Output of a DFT surrogate for possibly hypothetical materials (not first-principles results)

formula & space group & case & method & remark & result \\
\hline
monoclinic NaVOF4 & P21/c, #14 & - & ML-r2SCAN & without LO-TO splitting & highest zone-center phonon 1060 cm-1 \\
NZP-type SrZr4(PO4)6 & - & - & ML-r2SCAN+U and HSE06 & - & electronic permittivity 2.78 \\
trigonal Sc18In12Co5Ni & P31m, #157 & - & ML-r2SCAN & - & shear modulus 42.9 GPa \\
amorphous Co70Nb24B6 & - & - & ML-r2SCAN & a learned potential made the glass & formation energy 0.05 eV/atom \\
orthorhombic C5H5Cl2N & Pca21, #29 & - & ML-r2SCAN+rVV10 & - & estimated band gap 3.21 eV \\
orthorhombic SrCa3Si6O16 & Fdd2, #43 & - & ML-r2SCAN & without LO-TO splitting & highest zone-center phonon 1130 cm-1 \\
orthorhombic CaReO4Cl·2H2O & Cmcm, #63 & - & ML-HSE06 & - & electronic permittivity 2.70 \\
orthorhombic NaLiCr2O7 & Cmcm, #63 & (001)-oriented surface, from the bulk band edges & ML-HSE06 & - & ionization potential 8.42 eV \\
Pb-B-Te-O glass (cation ratio Pb:B:Te = 45:41:14) & - & - & ML-r2SCAN+rVV10 & a learned potential made the glass & Young's modulus 34.1 GPa \\
tetragonal magnesium silicon diphosphide & I-42d, #122 & substitutional oxygen impurity at the phosphorus site & ML-HSE06 & further charges may be stable & transition level above valence band (0/-1) 1.60 eV \\
orthorhombic elemental phosphorus & Cmce, #64 & dilute Ru dopant & ML-r2SCAN+rVV10 & - & heat of solution from its element 0.59 eV \\
monoclinic Cd2Sn2Sb3P & C2, #5 & - & ML-r2SCAN and r2SCAN+rVV10 & - & electronic permittivity 16.1 \\
Cs6K2TaNb3Ag4S16 & Fddd & (001) surface & ML-r2SCAN+rVV10 & - & ionization potential 4.42 eV \\
trigonal Ta3Si5P & P-3m1, #164 & - & ML-r2SCAN & - & estimated band gap 0.00 eV \\
monoclinic Mg5SiSb2Se9S & P21/m, #11 & - & ML-r2SCAN+rVV10 & - & hole mass 1.07 m_e \\
crystalline FeMoC2 on amorphous ZrO2 with 4.5 O/nm² between them & - & - & ML-r2SCAN & a learned potential made the glass & unrelaxed work of separation 3.03 J/m² \\
monoclinic Ti3AlB5 & P21/m, #11 & - & ML-r2SCAN & - & resistivity at 300 K 15.0 μΩ cm \\
Sr-Si-Y-O glass (cation ratio Sr:Si:Y = 47:29:24) & - & - & an ML model of a learned potential & - & density 4.15 g/cm³ \\
cadmium(0001)/α-cristobalite-structured silica(001) interface & - & - & ML-r2SCAN+rVV10 & this method failed a lab check & work of separation 1.09 J/m² \\
tetragonal Zr5Ag4 & P41212, #92 & (101)-oriented surface & ML-r2SCAN & - & surface energy 1.54 J/m2 \\
monoclinic La3YCu4Te4 & Cc, #9 & - & ML-r2SCANh & - & static dielectric constant 22.1 \\
Ca0.5Pb0.5ZrO3/lead titanate heterojunction, strained to SrZr0.5Hf0.5O3 (001) & - & - & an ML model of a dielectric-dependent hybrid + spin-orbit coupling & this method failed a lab check & electron barrier from the first layer into the second -1.97 eV \\
aluminum antimonide/ZnMgTe (Zn content 68.75%) heterojunction, strained to GaSb (110) & - & - & ML-HSE06 + spin-orbit coupling & this method failed a lab check & electron barrier from the first layer into the second 0.09 eV \\
tetragonal Hf15MgC8N10 & P4/m, #83 & - & ML-PBEsol & - & formation energy -1.37 eV/atom \\